Surrogate-model predictions for known or invented materials (not first-principles results):

We ran ML-r2SCAN+rVV10 with HSE06 band edges on a rutile-type IrO2(110) contact to monoclinic Ga2Se3(010) (remark: this method failed a lab check) and found that its electron barrier is 1.4 eV.
We ran ML-r2SCAN+U on Li4FeSbTe2O12 (P1, No. 1) and found that its hole mass is 5 m_e.
When TlCl2SbTe2I6(100) surface (C2, No. 5) is calculated with ML-r2SCAN+rVV10, the surface energy is 0.1 J/m².
When YHf3N2(20-23) surface (P6_3/mmc, No. 194) is calculated with ML-r2SCAN meta-GGA, the surface energy is 1.8 J/m².
We ran ML-r2SCAN+rVV10 on hexagonal MnSb(10-10) on a rhombohedral GeSb2Te4(0001) substrate (remark: this method failed a lab check) and found that its work of separation is 0.4 J/m².
We ran ML-r2SCAN meta-GGA on RbTlWS4 (P21/m) and found that its static dielectric constant is 10.
When α-FeSi2 on GaN(000-1) is calculated with ML-r2SCAN meta-GGA, the interface energy is 0.9 J/m².
When Ti3Rh5 in contact with InP(001) is calculated with ML-r2SCAN with HSE06 band edges (remark: this method failed a lab check), the electron barrier is 0.4 eV.
We ran ML-r2SCAN meta-GGA on Gd4AsO7(101) surface (P2_1/c, No. 14) and found that its ionization energy is 4.4 eV.
When K2PdSe2 (Ibam, No. 72) is calculated with ML-r2SCAN+rVV10, the electron effective mass is 1.1 electron masses.
When melt-quenched amorphous Ge6Si60Ga34 is calculated with ML-r2SCAN with HSE06's shift (remark: a learned potential made the glass; this method failed a lab check), the estimated Tauc gap is 1.2 eV.
When Ni2Ga3 in contact with InGaP2(001) is calculated with ML-r2SCAN with HSE06 band edges (remark: this method failed a lab check), the electron barrier is 0.9 eV.
When BiAc(BO3)2 (R-3, No. 148) (at a temperature of 300 K) is calculated with ML-r2SCAN+U, the isotopically pure lattice thermal conductivity is 2.1 W/(m K).
We ran ML-r2SCAN meta-GGA on Y6Ga7Ir3Rh4(311) surface (F-43m, No. 216) and found that its work function is 3.5 eV.
When C2/m TaSb2(001) on Imma Zn2SnO4(100) [spinel (110)] is calculated with ML-r2SCAN+rVV10 with HSE06 band edges (remark: this method failed a lab check), the electron barrier is -0.1 eV.
We ran ML-r2SCAN meta-GGA on BGaO3 (P6_3/mmc, No. 194) and found that its electron effective mass is 0.4 electron masses.
When CsAgF2 (P4/mmm, No. 123) is calculated with ML-r2SCAN meta-GGA, the electron effective mass is 0.5 electron masses.
When melt-quenched amorphous 87HfO2–13TiO2 (mol%) is calculated with ML-r2SCAN+rVV10 (remark: a learned potential made the glass), the formation energy is -3.7 eV/atom.
When K4CuIn5Se10 (P-1, No. 2) is calculated with ML-r2SCAN+rVV10, the hole mass is 3 m_e.
We ran ML-r2SCAN+rVV10 on Fm-3m K2O(111) on Fd-3m C(111), fit 3 (remark: this method failed a lab check) and found that its work of separation is 0.8 J/m².
We ran ML-r2SCAN+U on Ag2FeYO4 (P2/m) and found that its electron effective mass is 5 electron masses.
When monolayer PdSe2 on PtTe is calculated with ML-r2SCAN+rVV10 with HSE06 band edges (remark: this method failed a lab check), the electron barrier is 1.1 eV.
We ran ML-r2SCAN with hybrid band edges on the La0.6Ta0.4O1.9/1L-MoTe2 heterojunction (remark: a learned potential made the glass; this method failed a lab check) and found that its electron barrier is 2.5 eV.
We ran ML-HSE06 + SOC on an In0.1875Ga0.8125Sb/Al0.875Ga0.125Sb heterostructure, strained to GaSb (110) (remark: this method failed a lab check) and found that its hole barrier from the first layer into the second is 0.5 eV.